Provenance: each value below was estimated by a machine-learned model emulating the named method, and none was calculated or measured. Some random noise has been added.

Evaluating the film-substrate work of separation (including relaxation, with the impurity remaining on the surface where it is more stable) for the Au(111)-on-NbSi2(11-21) (C40 structure) interface carrying 12.1 atoms of B per square nanometre (remark: this method has passed no lab check, and failed one on pairs that react) with estimated r2SCAN+rVV10 gives about 1.8 J/m².
The estimated r2SCAN functional places the solute segregation energy (energy with the dopant at its preferred interface site less that with it in the semiconductor) for Fe at an interstitial site at the interface between amorphous ScTaO4 and Si(001) (remark: an idealized interface; a learned potential made the glass) at about -0.34 eV.
The estimated HSE06 result for the pairing energy (isolated neutral defects minus neutral pair, positive if bound) of the P_Ca substitutional defect and Sn on the Ca sublattice in adjacent positions in the CaF2 lattice is 1.5 eV.
For reference, the estimated r2SCAN segregation energy (energy change on moving the dopant from inside the semiconductor to its most stable interface site) for the Zn (hcp)/SiGe(110) interface with an extra Zr atom between lattice sites (remark: an idealized interface) is -2.7 eV.
This section concerns the 1NN complex of a single Al interstitial with one Al atom in place of a host Ge atom in SiGe, ordered as zinc blende (the real alloy is random), whose pair dissociation energy (energy needed to split the neutral pair into isolated neutral defects) in estimated HSE06 is 1.7 eV.
For Ir(111) on MgWO4(010) (wolframite structure) with C at a coverage of 0.15 ML trapped beneath the film (remark: this method failed a lab check: a work of adhesion's change between two substrates), the relaxed separation work (lower of the values for leaving the impurity on the film or on the substrate) expected from estimated r2SCAN+rVV10 is 0.56 J/m2.
Estimated work of separation after relaxation for the interface between Pb(111) and Hf-ended aluminium diboride-type HfB2(0001) containing 1.3e15 C atoms per square centimetre (remark: this method has passed no lab check, and failed one on pairs that react) (estimated r2SCAN+rVV10): 1.2 J/m².
Estimated r2SCAN predicts the segregation energy (final minus initial energy as the dopant leaves the semiconductor interior for the best interface site) for the Pd interstitial sitting between the TiPdGe film and the Si(001) surface (remark: an idealized interface) to be -0.8 eV.
The table lists the estimated HSE06 sequential binding energy (energy with which the preformed neutral cluster holds one further neutral interstitial) for germanium containing interstitial Pt attached to the dopant-decorated vacancy Sb3V as about 2.6 eV.
What does estimated r2SCAN give for the relaxed adhesion energy (work per area to split the interface, minimized over which surface keeps the impurity) of Ce(111) on ZrC(001) (rock salt structure) with 1.2e15 Si atoms per square centimetre where the two meet (remark: not checked against measurements)? 2.11 J/m².
Estimated HSE06 | a defect pair in zinc-blende ZnTe with the Hf_Zn substitutional defect next to a single As atom replacing Te | neutral binding energy (referenced to the two isolated neutral defects, positive if pairing is favoured) | about 2.2 eV
The binding energy (cost of moving the two defects far apart, all species neutral) obtained with estimated HSE06 for the Ni_La substitutional defect and the La monovacancy on neighbouring sites in La2O3 is about -0.5 eV.
For a system consisting of Ca substituting for Ge immediately neighbouring substitutional Se on the Ge site in germanium, the estimated HSE06 neutral complex binding energy is 2.2 eV.
The estimated HSE06 prediction for the complex binding energy (sum of the two neutral formation energies minus that of the neutral pair) of a substitutional Co atom adjacent to one Zn atom in place of a host Ge atom in Ge is 0.5 eV.
Estimated work of adhesion (energy per area to part the interface into relaxed surfaces, leaving the impurity where the energy is lower) for a layer of Be(0001) on a substrate of YB2(10-11) (aluminium diboride structure) with a sheet density of 5.1e14 B atoms per cm² sandwiched between them (remark: this method has passed no lab check, and failed one on pairs that react) (estimated r2SCAN+rVV10): 2.29 J/m2.
